Machine-learning estimates for real and hypothetical materials:

orthorhombic Ag2SiTe3 (Pnnm, orthorhombic), temperature: 300 by ML-r²SCAN -> Tr(κL)/3 of the isotopically pure material at room temperature (BTE, r2SCAN functional) 0.39 W/mK
triclinic PuU2Rb2S6 (P1, triclinic) by ML-r²SCAN+rVV10 -> enthalpy of formation -1.85 eV/atom
tetragonal ordered SrMg0.8Zn0.2 (P4/mmm, tetragonal) by ML-r²SCAN -> predicted band-gap energy 0.00 eV
I4/mmm TiAl3(112) on F-43m CdSe(110) by ML-r²SCAN+rVV10 (remark: this method failed a lab check) -> work of separation 1.16 J/m^2
orthorhombic Ca2SrPo3 (Immm, orthorhombic), Sc incorporated on the Ca sublattice by ML-DD-RSH-CAM (remark: further charges may be stable) -> (0/-1) acceptor level above the valence band 2.30 eV
GaAs0.3125Sb0.6875/GaAs0.4375Sb0.5625 on GaAs(001) by ML-HSE06 + spin-orbit coupling (remark: this method failed a lab check) -> Ev(GaAs0.3125Sb0.6875) - Ev(GaAs0.4375Sb0.5625) 0.14 eV
tetragonal HgAg8Rb8Br19 (P-4, tetragonal) by ML-r²SCAN+rVV10 -> predicted band-gap energy 0.00 eV
rhombohedral ordered ZnTe0.25S0.75 (R3m, rhombohedral) by ML-r²SCAN -> shear modulus 32.1 GPa